Values estimated by a neural network (not simulated directly):

crystalline Ru₃TiC₄ gate on alumina
functional: ML-r2SCAN meta-GGA
remark: a learned potential made the glass
work of adhesion W_ad for rigid separation: 1.42 J m⁻²

Sr₃Ir gate on alumina
functional: ML-r2SCAN meta-GGA
remark: a learned potential made the glass
work of adhesion W_ad for rigid separation: 2.18 J m⁻²

Re₃Hf gate on silica
functional: ML-r2SCAN meta-GGA
remark: a learned potential made the glass
work of adhesion W_ad for rigid separation: 2.36 J m⁻²

AuMg gate on zirconia, with 4.5 interfacial O atoms per nm²
functional: ML-r2SCAN meta-GGA
remark: a learned potential made the glass
work of adhesion W_ad for rigid separation: 3.93 J m⁻²

crystalline zirconium carbide gate on zirconia
functional: ML-r2SCAN meta-GGA
remark: a learned potential made the glass
work of adhesion W_ad for rigid separation: 2.08 J m⁻²

InTi gate on zirconia
functional: ML-r2SCAN meta-GGA
remark: a learned potential made the glass
work of adhesion W_ad for rigid separation: 2.12 J m⁻²

crystalline HfPbC₂ gate on hafnium silicate
functional: ML-r2SCAN meta-GGA
remark: a learned potential made the glass
work of adhesion W_ad for rigid separation: 0.78 J m⁻²

Ta3Sb on amorphous Al2O3
functional: ML-r2SCAN meta-GGA
remark: a learned potential made the glass
work of adhesion W_ad for rigid separation: 0.72 J m⁻²

crystalline W3Mo on amorphous ZrO2
functional: ML-r2SCAN meta-GGA
remark: a learned potential made the glass
work of adhesion W_ad for rigid separation: 2.93 J m⁻²

NiTi gate on hafnium silicate
functional: ML-r2SCAN meta-GGA
remark: a learned potential made the glass
work of adhesion W_ad for rigid separation: 2.32 J m⁻²

crystalline MoVN₂ gate on alumina, with 2 interfacial O atoms per nm²
functional: ML-r2SCAN meta-GGA
remark: a learned potential made the glass
work of adhesion W_ad for rigid separation: 2.39 J m⁻²

crystalline Hf3Nb on amorphous SiO2
functional: ML-r2SCAN meta-GGA
remark: a learned potential made the glass
work of adhesion W_ad for rigid separation: 3.40 J m⁻²

Bi3Co on amorphous SiO2
functional: ML-r2SCAN meta-GGA
remark: a learned potential made the glass
work of adhesion W_ad for rigid separation: 0.04 J m⁻²

Au₃W gate on alumina
functional: ML-r2SCAN meta-GGA
remark: a learned potential made the glass
work of adhesion W_ad for rigid separation: 0.69 J m⁻²

crystalline HfCaN₂ gate on alumina, with 4.5 interfacial O atoms per nm²
functional: ML-r2SCAN meta-GGA
remark: a learned potential made the glass
work of adhesion W_ad for rigid separation: 3.36 J m⁻²

SnAl gate on hafnium oxide
functional: ML-r2SCAN meta-GGA
remark: a learned potential made the glass
work of adhesion W_ad for rigid separation: 1.53 J m⁻²

largely disordered thallium gate on hafnium oxide
functional: ML-r2SCAN meta-GGA
remark: a learned potential made the glass
work of adhesion W_ad for rigid separation: 0.32 J m⁻²

Ni3Cu on amorphous HfO2
functional: ML-r2SCAN meta-GGA
remark: a learned potential made the glass
work of adhesion W_ad for rigid separation: 1.83 J m⁻²

crystalline HfTi gate on zirconia, with 2 interfacial O atoms per nm²
functional: ML-r2SCAN meta-GGA
remark: a learned potential made the glass
work of adhesion W_ad for rigid separation: 4.57 J m⁻²

Mo₃Ca gate on zirconia
functional: ML-r2SCAN meta-GGA
remark: a learned potential made the glass
work of adhesion W_ad for rigid separation: 2.91 J m⁻²

crystalline Hf3Au on amorphous Al2O3 with 2 O/nm² between them
functional: ML-r2SCAN meta-GGA
remark: a learned potential made the glass
work of adhesion W_ad for rigid separation: 3.38 J m⁻²

W₃Sb gate on hafnium oxide
functional: ML-r2SCAN meta-GGA
remark: a learned potential made the glass
work of adhesion W_ad for rigid separation: 0.48 J m⁻²

crystalline Ta₃YN₄ gate on alumina, with 7 interfacial O atoms per nm²
functional: ML-r2SCAN meta-GGA
remark: a learned potential made the glass
work of adhesion W_ad for rigid separation: 3.84 J m⁻²

Pd₃W gate on silica
functional: ML-r2SCAN meta-GGA
remark: a learned potential made the glass
work of adhesion W_ad for rigid separation: 0.32 J m⁻²